Approximate values from a learned model for real and hypothetical materials (not calculations)

ML-r2SCAN+rVV10 predicts that monoclinic FrAlTlAgI6 (P21/c, No. 14) has a m_dh* of 3.28 m0.
ML-r2SCAN meta-GGA predicts that orthorhombic Y5Pt2Au2 (Cmce, No. 64) has an average volume per atom of 24.1 Å³/atom.
ML-r2SCAN meta-GGA predicts that cubic NbInRuSi (F-43m, No. 216) has a lowest plasmon energy of 17.8 eV.
ML-r2SCAN+rVV10 gives a film of nickel monoaluminide (110) on molybdenum monocarbide (10−10) (remark: this method failed a lab check) an equilibrium contact angle of 14 degrees.
ML-r2SCAN+rVV10 gives monoclinic NbTe4PtO4 (P21/c, No. 14) a gravimetric heat capacity at constant volume (298 K) of 0.248 J/(g K).
ML-r2SCAN meta-GGA predicts that Lu3Mg4Sc3Ga6Ir6 (C2/m) has a mean ε2 over 800–2500 nm (interband only, no Drude term) of 36.1.
ML-r2SCAN meta-GGA predicts that hexagonal TbGa2 (P63/mmc, No. 194) has a Debye-averaged speed of sound of 2.99 km/s.
ML-r2SCAN meta-GGA gives orthorhombic Ag4Al2O5 (011) (Pnna, No. 52) a predicted surface gap of 0.74 eV.
ML-r2SCAN meta-GGA predicts that monoclinic BaF3 (P21/m, No. 11) has a shear wave velocity of 2.03 km/s.
ML-r2SCAN meta-GGA predicts that tetragonal LaSb2Pb2 (I4/mmm, No. 139) has an E_coh of 3.42 eV per atom.
ML-r2SCAN meta-GGA predicts that In17Al18BiP36 (Pm) has a highest electromechanical coupling k² in the thickness-shear mode of 0.3 %.
ML-r2SCAN+U predicts that monoclinic MnSn2F6 (C2/c, No. 15) has a m_dh* of 5.6 m0.